1. NaAl<sub>7</sub>O<sub>2</sub>N<sub>6</sub>(10-3) slab (P2/m): an ML model of the study of adsorption in HSE06 (starting from r²SCAN's structures) CO adsorption energy (HSE06) -1.18 eV
2. TiZn<sub>7</sub>(111) slab (Fm-3m): ML-DFT-r2SCAN adsorption energy of OH calculated with the r²SCAN functional -1.44 eV
3. ScCuZnIn(211) slab (F-43m): ML-DFT-r2SCAN r2SCAN-calculated hydrogen adsorption energy ΔE_H -0.56 eV
4. NiBi3 (P21/c), (010) surface: ML-RPBE RPBE E<sub>ad</sub>(CH<sub>3</sub>) 1.40 eV
5. FeV6Ge (P-6m2), (10-10) surface: ML-RPBE ΔE_H (RPBE) -0.85 eV
6. Hf<sub>2</sub>ThN(10-11) slab (R-3m): ML-RPBE ΔE_H (RPBE) -1.05 eV
7. Y<sub>3</sub>MgGe<sub>4</sub>(110) slab (P4/mmm): ML-RPBE ΔE_H (RPBE) -0.33 eV
8. RbNi<sub>4</sub>Sb<sub>2</sub>(0001) slab (R-3m): ML-DFT-r2SCAN adsorption energy of H<sub>2</sub>O calculated with the r²SCAN functional -0.53 eV
9. Fe<sub>2</sub>Ni<sub>9</sub>Bi<sub>7</sub>O<sub>30</sub>(110) slab (P4/mmm): ML-RPBE ΔE_O (RPBE) 2.44 eV
10. Li2NiN (P6/mmm), (11-21) surface: ML-RPBE ΔE_H (RPBE) -0.41 eV
11. LaCoPb<sub>3</sub>(151) slab (Cmmm): ML-RPBE RPBE E<sub>ad</sub>(CH<sub>3</sub>) 0.78 eV
12. Rh<sub>6</sub>ZnIn<sub>5</sub>(010) slab (Cmmm): an ML model of the study of adsorption in HSE06+D4 (starting from r²SCAN's structures) O adsorption energy (HSE06+D4) 1.25 eV
13. CaSc<sub>4</sub>AgRu<sub>2</sub>(011) slab (C2/m): ML-RPBE ΔE_H (RPBE) -0.74 eV
14. Zn<sub>2</sub>TiSnN<sub>4</sub>(010) slab (Pmn2<sub>1</sub>): an ML model of the study of adsorption in HSE06+D4 (starting from r²SCAN+rVV10's structures) S adsorption energy (HSE06+D4) 0.18 eV
15. Fe2Co (Cmcm), (131) surface: an ML model of the study of adsorption in HSE06 (starting from r²SCAN's structures) H adsorption energy (HSE06) -0.75 eV
16. V2Ni (P42/mnm), (101) surface: ML-DFT-r2SCAN r2SCAN-calculated hydrogen adsorption energy ΔE_H -1.05 eV
17. CoAlTe(010) slab (Pbca): ML-RPBE ΔE_C (RPBE) 3.36 eV
18. Yb<sub>2</sub>Pd(10-10) slab (P6/mmm): ML-DFT-r2SCAN adsorption energy of CO calculated with the r²SCAN functional -1.79 eV
19. Cu<sub>2</sub>MnO<sub>4</sub>(001) slab (I4<sub>1</sub>/amd): an ML model of the study of adsorption in HSE06 (starting from r²SCAN's structures) F adsorption energy (HSE06) 0.87 eV
20. AlZr<sub>8</sub>TiN<sub>12</sub>(101) slab (P-1): ML-RPBE ΔE_H (RPBE) -0.43 eV
21. Ca<sub>12</sub>Cd<sub>7</sub>Pt<sub>3</sub>O<sub>8</sub>(0001) slab (P-6): an ML model of the study of adsorption in HSE06 (starting from r²SCAN's structures) O adsorption energy (HSE06) 0.30 eV
22. GeTa<sub>2</sub>O<sub>7</sub>(310) slab (I4/m): ML-RPBE ΔE_H (RPBE) -0.13 eV
23. ordered Hg<sub>0.5</sub>Zn<sub>0.5</sub>S(001) slab (P-4m2): an ML model of the study of adsorption in HSE06 (starting from r²SCAN+rVV10's structures) CO adsorption energy (HSE06) -0.08 eV
24. Co<sub>2</sub>AlNi<sub>2</sub>(111) slab (Cmmm): ML-DFT-r2SCAN adsorption energy of HCOO calculated with the r²SCAN functional -2.10 eV
25. Er3Al (P63/mmc), (20-21) surface: ML-DFT-r2SCAN r2SCAN-calculated chlorine adsorption energy ΔE_Cl -3.35 eV
26. ScLuO<sub>3</sub>(100) slab (Pnma): an ML model of the study of adsorption in HSE06 (starting from r²SCAN's structures) F adsorption energy (HSE06) 0.19 eV
27. Zr2Si (I4/mcm), (112) surface: ML-DFT-r2SCAN r2SCAN-calculated hydrogen adsorption energy ΔE_H -1.22 eV
28. Au<sub>8</sub>GeHf<sub>7</sub>(1-11) slab (P-1): ML-RPBE ΔE_H (RPBE) -0.52 eV
29. Ni<sub>6</sub>SnTe(010) slab (P2<sub>1</sub>2<sub>1</sub>2<sub>1</sub>): ML-RPBE ΔE_Cl (RPBE) -0.81 eV
30. Zr2SiS2 (P4/nmm), (112) surface: an ML model of the study of adsorption in HSE06 (starting from r²SCAN+rVV10's structures) S adsorption energy (HSE06) -1.32 eV
31. Ge<sub>2</sub>Ru<sub>6</sub>C(110) slab (I-4): an ML model of the study of adsorption in HSE06 (starting from r²SCAN's structures) CO adsorption energy (HSE06) -2.05 eV
32. Sc<sub>6</sub>NS<sub>5</sub>(010) slab (C2/m): ML-DFT-r2SCAN r2SCAN-calculated nitrogen adsorption energy ΔE_N -1.10 eV